Machine-learning estimates, not calculations

crystal & theory & remark & work of separation [J/m2] \\
\hline
orthorhombic Cu$_2$CdGeS$_4$(010)/orthorhombic CsCuO(010) stack & estimated r2SCAN+rVV10 & - & 0.4 \\
CsCl-type TmTl(111)/trigonal CaZn$_2$As$_2$(0001) stack & estimated r2SCAN+rVV10 & this method failed a lab check: work of separation & 1.6 \\
cubic RhSi(100)/cubic SrS(100) stack & estimated r2SCAN+rVV10 & this method failed a lab check: work of separation & 0.8 \\
fluorite-type DyH$_2$(111)/hexagonal Zr(10-11) stack & estimated r2SCAN+rVV10 & - & 2.1 \\
Cmcm YGe(001) on P-6m2 TaN(11-20) & estimated r2SCAN+rVV10 & - & 2.7 \\
rhombohedral Ga$_2$O$_3$(01-12)/monoclinic InNbO$_4$(010) stack & estimated r2SCAN+rVV10 & - & 2 \\
P-3m1 La2O2S(0001) on C2/m Y2Si2O7(010) & estimated r2SCAN+rVV10 & - & 1.2 \\
hexagonal MoN(11-20)/orthorhombic PtF$_4$(100) stack & estimated r2SCAN+rVV10 & this method failed a lab check: work of separation & 3.7 \\